According to ML-r2SCAN meta-GGA, Co8 Ir8 Sc6 Si7 (Fm-3m) has a reflectance at 633 nm of 50.0 %.

According to ML-r2SCAN meta-GGA, Ca9FeB2Ru3N12 (P1) has a reflectance at 633 nm of 24.8 %.

According to ML-r2SCAN meta-GGA, Ga2 Pt1 Rh1 (P4/mmm) has a reflectance at 633 nm of 50.5 %.

According to ML-r2SCAN+rVV10, Ir2 O7 W1 (P4/n) has a reflectance at 633 nm of 23.7 %.

At the ML-r2SCAN+rVV10 level, Co1 La1 Se2 (P-4m2) shows a reflectance at 633 nm of 30.9 %.

At the ML-r2SCAN meta-GGA level, Ba3 Cu4 N4 (P-3m1) shows a reflectance at 633 nm of 24.9 %.

At the ML-r2SCAN meta-GGA level, Au3 Ir2 Ni1 Sc3 (P-62m) shows a reflectance at 633 nm of 54.8 %.

At the ML-r2SCAN meta-GGA level, Mo1 Nb2 Ti1 (Fm-3m) shows a reflectance at 633 nm of 56.6 %.

At the ML-r2SCAN meta-GGA level, B3 Nb1 Ta1 (P21/m) shows a reflectance at 633 nm of 57.1 %.

According to ML-r2SCAN meta-GGA, B6 La2 Rh3 (Cmmm) has a reflectance at 633 nm of 51.6 %.

At the ML-r2SCAN meta-GGA level, Al1 Ga1 Np2 Ru2 V1 Y1 (C2) shows a reflectance at 633 nm of 54.4 %.

At the ML-r2SCAN meta-GGA level, Fe2 Hf1 Pt2 (Fddd) shows a reflectance at 633 nm of 55.9 %.

According to ML-r2SCAN meta-GGA, Au1 Ba2 Ge4 Pd3 (P-4m2) has a reflectance at 633 nm of 64.7 %.

According to ML-r2SCAN meta-GGA, Al3Zn2Bi2Ru10Au3 (Fm-3m) has a reflectance at 633 nm of 53.0 %.

According to ML-r2SCAN meta-GGA, C3 Mo2 Ta2 (C2/m) has a reflectance at 633 nm of 54.9 %.

According to ML-r2SCAN meta-GGA, Ag2 Mo1 Ni1 O4 (Pmmn) has a reflectance at 633 nm of 34.8 %.

According to ML-r2SCAN meta-GGA, Cu1 In7 (Fm-3m) has a reflectance at 633 nm of 90.0 %.

According to ML-r2SCAN meta-GGA, Si4 Sr1 Ta2 (Immm) has a reflectance at 633 nm of 47.1 %.

At the ML-r2SCAN meta-GGA level, As1 Co1 Ga1 (Fmm2) shows a reflectance at 633 nm of 50.1 %.

According to ML-r2SCAN meta-GGA, Hf2VFe6Ge6O (P3m1) has a reflectance at 633 nm of 51.7 %.

According to ML-r2SCAN meta-GGA, Bi1 S4 Sc4 (C2/m) has a reflectance at 633 nm of 28.6 %.

According to ML-r2SCAN meta-GGA, BaZn10Pt2Au3 (P4mm) has a reflectance at 633 nm of 73.6 %.

According to ML-r2SCAN meta-GGA, As1 Pd2 Sc2 (P4/mbm) has a reflectance at 633 nm of 54.9 %.

At the ML-r2SCAN meta-GGA level, MgPd5As (P4/mmm) shows a reflectance at 633 nm of 62.8 %.

At the ML-r2SCAN meta-GGA level, Cu1 Sc1 Zr2 (I4/mmm) shows a reflectance at 633 nm of 60.4 %.

At the ML-r2SCAN meta-GGA level, Si7Be2 (P-3m1) shows a reflectance at 633 nm of 39.4 %.

At the ML-r2SCAN meta-GGA level, Ba2 Ca1 Fe3 Ge9 (Pm-3m) shows a reflectance at 633 nm of 55.1 %.

According to ML-r2SCAN meta-GGA, Ag1 B6 Pd1 Sn8 (Pmmm) has a reflectance at 633 nm of 58.8 %.

At the ML-r2SCAN meta-GGA level, La2Cu2Ge3 (Cmcm) shows a reflectance at 633 nm of 51.0 %.

According to ML-r2SCAN meta-GGA, Ge10 La3 Pt4 Y12 (Pm-3) has a reflectance at 633 nm of 47.9 %.

At the ML-r2SCAN meta-GGA level, Ag2 Co1 Ni1 (P4/mmm) shows a reflectance at 633 nm of 68.5 %.

According to ML-r2SCAN+rVV10, Ag3 Sb1 Te4 (C2/m) has a reflectance at 633 nm of 51.6 %.